At the ML-hybrid DFT (HSE06) level, Ca3Ga2O12Sn3 (I-42d) shows a predicted band gap of 4.1 eV.

At the ML-hybrid DFT (HSE06) level, BaSnGe (P3m1) shows a predicted band gap of 0.0 eV.

According to ML-DFT (r2SCAN), DyGe3PdY2 (Cmce) has a plasma frequency of 2.6 eV.

According to ML-r2SCAN+rVV10, C6H2ClLi2N9 (P31m) has an energy of formation of -0.1 eV/atom.

According to ML-DFT (r2SCAN), Nb3AuSn (P21/m) has a predicted band gap of 0.0 eV.

At the ML-r2SCAN+rVV10 with HSE06 band edges level, γ-KNO3(11-20)/rhombohedral RbTbS2(10-14) (remark: 4f levels left out) shows a valence offset (film less substrate) of -3.1 eV.

At the ML-r2SCAN+rVV10 level, SrTi3N4 (Pm-3m) shows a bulk modulus of 223 GPa.

At the ML-DFT (r2SCAN) level, Pd9CuAl2 (P4/mmm) shows a shear modulus of 46 GPa.

According to ML-DFT (r2SCAN), Ga2Ni (Cmce) has a bulk modulus of 131 GPa.

According to ML-r2SCAN+rVV10 with HSE06 band edges, the ZrC(100)/single-layer h-BN junction (remark: this method failed a lab check) has an electron barrier of 2.4 eV.

At the ML-DFT (r2SCAN) level, the (210) CdNi2Pt2Zn surface (P2_13) shows a surface energy of 1.5 J/m2.

According to ML-hybrid DFT (HSE06), LiNa3O6Ti2 (C2/m) has a predicted band gap of 4.9 eV.

According to ML-r2SCAN+rVV10, the (201) LiTe2V surface (C2/m) has a surface energy of 0.5 J/m2.

According to ML-r2SCAN+rVV10, BrIrO4Sb2 (C2/m) has an energy of formation of -1.1 eV/atom.

According to ML-r2SCAN+U, Hf2O12Sn3Ta2 (Pn-3) has a bulk modulus of 119 GPa.

According to ML-r2SCAN+rVV10, BaOTe2 (Fm-3) has an energy of formation of -1.6 eV/atom.

According to ML-r2SCAN with HSE06 band edges, an yttrium-for-sulfur substitution in ordered Cd0.5Zn0.5S (Pmc2_1) (in the growth that favours it most) (remark: further charges may be stable) has a formation energy with Fermi level in mid gap of 3.0 eV.

According to ML-r2SCAN+rVV10, amorphous Sr57Zr43 oxide (remark: a learned potential made the glass) has a density of 4.8 g/cm³.

According to ML-DFT (r2SCAN), the (10-10) BaO3Sr2 surface (P-3m1) (from the bulk band edges) has an ionization energy of 3.9 eV.

According to an ML model of a dielectric-dependent hybrid + SOC, La0.5Bi0.5Ga0.5Sc0.5O3/NaNb0.75Ta0.25O3 on Sr0.5Pb0.5Hf0.5Sn0.5O3(001) (remark: this method failed a lab check) has an electron barrier from the first layer into the second of -1.2 eV.

At the ML-RPBE level, the (32-1) surface of NbPd2Au15In2 (C2/m) shows an adsorption energy of O by RPBE of -0.2 eV.

At the ML-r2SCAN+rVV10 level, CaIn2Te4 (I-4) (temperature: 300) shows a mean lattice thermal conductivity with one isotope of each element at 300 K by the Boltzmann equation in r2SCAN of 0.7 W/(m K).

At the ML-r2SCAN+rVV10 level, glassy Te35As34Se31 (remark: a learned potential made the glass) shows a formation energy of 0.1 eV/atom.

At the ML-r2SCAN+rVV10 with HSE06 band edges level, a fluorine-for-phosphorus substitution in AgP15 (P-1) (remark: further charges may be stable) shows a transition level above valence band (+1/0) of 0.4 eV.